# Approximate values from a learned model for materials that may not exist (not first-principles results)

When MgGeAs2 (001) on Mg2Sn (110) is calculated with ML-r²SCAN+rVV10 with HSE06 band edges, the valence-band offset (MgGeAs2 minus Mg2Sn) is -0.70 eV.

When a SrZrO3(20-1) slab in C2/m is calculated with ML-r²SCAN, the ionisation energy is 5.24 eV.

When YZr3Bi8Pd24 in P1 is calculated with ML-r²SCAN, the predicted VBM–CBM gap is 0.00 eV.

We ran ML-r²SCAN with HSE06's shift on a-AgTeSe (atomic ratio Ag:Te:Se = 10:27:63) (remark: a learned potential made the glass; this method failed a lab check) and found that its predicted optical band gap Eg from the Tauc plot is 0.65 eV.

When NaYS2 (10-14) deposited on Zr (0001) is calculated with ML-r²SCAN+rVV10 (remark: this method failed a lab check), the work of interfacial separation is 1.66 J/m^2.

When Ba3Ni2O5 in Immm is calculated with ML-HSE, the ε∞ is 4.67.

When Na3Sr2MoO6 in C2/m is calculated with ML-r²SCAN+U, the effective mass of a hole (m*h) is 16.9 m0.

We ran ML-r²SCAN+rVV10 on BeTe (111)B deposited on Li2Se (111) (remark: this method failed a lab check) and found that its work of interfacial separation is 0.84 J/m^2.

We ran ML-r²SCAN+rVV10 on Ba3Ca3Mn2NiAs6 in P2/m and found that its G-modulus is 28.3 GPa.

We ran ML-r²SCAN on TaB/AlGaSb2 (110) and found that its interface energy is 1.76 J/m^2.

We ran ML-r²SCAN+rVV10 on LiSi3As3 in P63/m and found that its enthalpy of formation is -0.18 eV atom⁻¹.

When ZrO2 (001) (tetragonal zirconia structure) with a Zr (0001) overlayer is calculated with ML-r²SCAN+rVV10 with HSE06 band edges, the n-type barrier height is 0.95 eV.

When Si0.09375Ge0.90625/Si on GaAs(110) is calculated with ML-HSE06+SOC (remark: this method failed a lab check), the conduction-band offset (Si minus Si0.09375Ge0.90625) is -0.44 eV.

We ran ML-HSE on SbPSeS2 in P21/c and found that its predicted VBM–CBM gap is 2.25 eV.

We ran ML-r²SCAN on MoB/ZnO (0001) and found that its interface energy is 1.43 J/m^2.

When OsO2/O-terminated diamond (100) is calculated with ML-r²SCAN with HSE06 band edges (remark: this method failed a lab check), the n-type barrier height is 3.15 eV.

We ran ML-r²SCAN with HSE06's shift on a-SiTe (atomic ratio Si:Te = 58:42) (remark: a learned potential made the glass; this method failed a lab check) and found that its predicted optical band gap Eg from the Tauc plot is 1.07 eV.

We ran ML-r²SCAN on ZnSnAsP in I212121 and found that its average lattice thermal conductivity κL at 300 K without isotope scattering (Boltzmann transport equation, r2SCAN) is 24.1 W/(m·K).

We ran ML-r²SCAN on a NaLa2GaS5(010) slab in Cmc21 and found that its ionisation energy is 5.52 eV.

When a-La13.1Zr12.1Hf10.3O64.5 is calculated with ML-r²SCAN+rVV10 (remark: a learned potential made the glass), the elastic modulus is 112 GPa.

When Ag2MgSnSe4 in I-4 is calculated with ML-DD-r²SCANH with spin-orbit coupling, the predicted VBM–CBM gap is 1.52 eV.

We ran ML-r²SCAN+rVV10 on CuNbSe2 in Pnnm and found that its enthalpy of formation is -0.71 eV atom⁻¹.

We ran ML-r²SCAN on the Cr impurity in Au at T = 750 K and found that its Gibbs free energy of grain boundary segregation is -0.10 eV.

When a cubic NbN (100)/cubic LaAlO3 (110) Schottky contact is calculated with ML-r²SCAN+rVV10 with HSE06 band edges (remark: this method failed a lab check), the n-type barrier height is 0.58 eV.

We ran ML-r²SCAN on LuF3 in Pm-3m and found that its effective mass of a hole (m*h) is 2.88 m0.

We ran ML-r²SCAN on a-NiHfPN (atomic ratio Ni:Hf:P:N = 55:11:12:22) (remark: a learned potential made the glass) and found that its ΔE_form is -0.41 eV atom⁻¹.

When Sr6PdBi2 in P-62m is calculated with ML-r²SCAN, quasi-harmonic to first order, the r2SCAN-calculated average linear thermal expansivity at T = 300 K is 18.4 ×10⁻⁶ K⁻¹.

When Ca2Zn3Ge in P4/mmm is calculated with ML-r²SCAN, the bulk resistivity at room temperature is 25.6 micro-ohm cm.

We ran ML-r²SCAN on the iron–niobium anti-site defect pair in Nb4Fe2N in Fd-3m (charge: 0) and found that its total energy change on exchanging the positions of two nearby atoms is 1.03 eV.

We ran ML-r²SCAN on Sr3Mn4Cu8SnTe8S8 in C2/c and found that its static relative permittivity is 17.8.

When P6H12MgN2O8 in Fdd2 is calculated with ML-HSE, the predicted VBM–CBM gap is 7.25 eV.

We ran ML-r²SCAN+rVV10 with HSE06 band edges on an YPt3 (100)/cubic La2O3 (110) Schottky contact (remark: this method failed a lab check) and found that its n-type barrier height is 1.60 eV.